Estimates, from a fitted model

# ML-estimated elastic constant C44 [GPa]; ML-estimated melting point T_m [K]; ML-estimated thermal conductivity [W/m·K]; ML-estimated shear modulus μ [GPa]; ML-estimated incompressibility [gigapascals]
SnAg$_{2}$Te$_{3}$ | 12.9 830 0.57 11.4 36
As$_{0.25}$N$_{0.75}$ | 11.8 480 9.2 17.2 20
Rb2LiScF6 | 24.2 1100 1.78 25.7 42
Ce$_{0.6}$Ho$_{0.4}$N (Fm$\bar{3}$m) | 83 2500 5.6 84 150
Ba6Al4Zn2Si7O28 | 40.9 1800 1.99 44.5 90
In1.92Sn0.08O3.026 | 65 2000 7.4 63 180
TiB1.8124Si0.1576 | 230 3100 56 224 230
Ba$_{2}$ScO$_{3}$MgAs | 47.6 2000 2.21 46.3 72